| compound | space group | functional | remark | predicted band gap [eV] |
|---|---|---|---|---|
| TiNi15Sn4 | P4/mmm | ML-HSE06 | - | 0.00 |
| La2BiO5 | C2 | ML-HSE06 | - | 1.89 |
| Y4Be3Zn4Hg3Se16 | P-1 | ML-HSE06 | - | 2.13 |
| Li3NpTa2Mn2S7 | I4/mcm | ML-HSE06 | - | 0.10 |
| RbAlTi2N4 | R-3m | ML-GW (G0W0 from r2SCAN) | - | 1.79 |
| Mn6CuAuCl16 | R3m | ML-HSE06 | - | 0.65 |
| RaCu3Te4 | Pmn21 | ML-HSE06 | - | 0.00 |
| Er8O5(GdO4)(GdO3)3 | Cm | ML-DD-r2SCANH with spin-orbit coupling | 4f levels left out | 6.39 |
| Cs2PaU3O12 | R-3m | ML-HSE06 | - | 2.88 |
| Na9CeSi4S12 | C2 | ML-QSGW | - | 5.04 |
| PGa4Se5 | P3m1 | ML-HSE06+D3 | - | 1.09 |
| ordered Zn0.5Cd0.5Cu2O3 | P21/m | ML-HSE06 | - | 2.68 |
| BaC2S2H6F6 | C2/c | ML-HSE06 | - | 4.83 |
| Si3As2Se3 | P1 | ML-DD-RSH-CAM with spin-orbit coupling | - | 2.13 |
| CeAg3Cl7 | Cm | ML-DD-r2SCANH with spin-orbit coupling | - | 2.22 |
| Cs8MnCo3As2Se5 | P-6m2 | ML-HSE06 | - | 1.53 |
| ordered Te0.5Se1.25S1.25As | P21/c | ML-HSE06 | - | 1.75 |
| Li9MnIn12Ir2 | P4/mmm | ML-HSE06 | - | 0.00 |
| Rb2Br2Cl | C2/m | ML-HSE06 | - | 3.29 |
| Cu2CdSiS4 | P-1 | ML-HSE06 | - | 2.36 |
| Th2Se2SO | P4/nmm | ML-HSE06 | - | 1.02 |
| Tb4GaSbS9 | Aea2 | ML-HSE06 | 4f levels left out | 3.11 |
| SbCl2F5 | P-1 | ML-HSE06 | - | 3.25 |
| SiPN3 | P21/m | ML-DD-r2SCANH with spin-orbit coupling | - | 6.28 |
| SnHf4O9 | P321 | ML-HSE06 | - | 3.75 |
| MgF2 | I-42d | ML-HSE06 | - | 8.72 |
| Ti5GaSn2 | I4/mcm | ML-HSE06 | - | 0.00 |
| C11H14ClN3O2S | P-1 | ML-HSE06 | - | 3.91 |
| Ho3Mg4BiTeS9 | P21 | ML-HSE06 | 4f levels left out | 2.41 |
| Y2Te3 | Cc | ML-HSE06 | - | 1.29 |
| VPt2O6 | P-31m | ML-HSE06 | - | 0.95 |
| Cs5BiPAuO8 | Pmna | ML-HSE06 | - | 3.50 |